Surrogate-model predictions

Within ML-estimated r2SCAN, diffusion of Be-site Hf via Be vacancies in wurtzite BeO in P6₃mc, hexagonal (q = -2) is found to have a migration barrier of 2.54 eV.

Interstitial Sb diffusion in diamond-cubic Ge in Fd3̄m, cubic (q = +1) was studied in surrogate r2SCAN, where its migration barrier equals 1 eV.

Within ML-estimated r2SCAN, Co migration by the interstitial mechanism in Y2O3 in Ia-3 (bixbyite, charge +2) is found to have a migration barrier of 1.08 eV.

Within surrogate HSE06, Cu migration by the interstitial mechanism in CdTe in F-43m (zinc-blende, charge 0) is found to have a migration barrier of 0.36 eV.